Task: estimate the ML-r2SCAN result for MnCu2F6 in P2_1/m (remark: without LO-TO splitting).
Answer: highest zone-center phonon 531 cm⁻¹

Task: estimate the ML-r2SCAN result for BaLa2SnO5 in P2_1/c.
Answer: bulk modulus 77 GPa

Task: estimate the ML-r²SCAN+U result for CoHfF6 in R-3 (for T = 300 K).
Answer: isotopically pure lattice thermal conductivity 2.88 W/(m K)

Q: What does an ML model of a learned potential give for amorphous Si46Al30Ta24 oxide?
A: The density is 3.56 g/cm³.

Task: estimate the ML-r2SCAN result for the (001) K3Na27Al4In2O24 surface in Pnma.
Answer: surface energy 0.69 J/m²

Task: estimate the ML-r²SCAN+rVV10 with HSE06 band edges result for P-4m2 HgCdTe2(100) [zincblende (110)] on P4/nmm Bi2OS2(001).
Answer: valence offset (film less substrate) 0.50 eV

Q: What does ML-r2SCAN give for a neutral vacancy on the Rh sublattice in Ta7Pd15Ru2Rh3 in I4mm (Rh-rich)?
A: The formation energy is 2.08 eV.

Q: What does ML-r²SCAN+rVV10 give for amorphous SiC0.333 (mass density 2.225 g cm⁻³) (remark: a learned potential made the glass)?
A: The formation energy is 0.34 eV/atom.

Task: estimate the ML-r2SCAN result for the amorphous SiO2/HfO2 interface modified by an oxide layer of 75 at.% La and 25 at.% Mo on a cation basis (remark: a learned potential made the glass; this method failed a lab check; the HfO2 is largely crystalline).
Answer: threshold shift -0.517 V

Task: estimate the ML-HSE06 result for the (0001) In6MoO12 surface in R-3 (from the bulk band edges).
Answer: ionization energy 7.94 eV

Q: What does ML-r2SCAN give for ZnGaAlPo4 in I-4 (for T = 300 K)?
A: The isotopically pure lattice thermal conductivity is 4.1 W/(m K).

Q: What does an ML model of a dielectric-dependent hybrid + spin-orbit coupling give for the CaSnO3/NaSbO3 heterojunction, pseudomorphic on SrTiO3(001) (remark: this method failed a lab check)?
A: The hole barrier from the first layer into the second is 0.10 eV.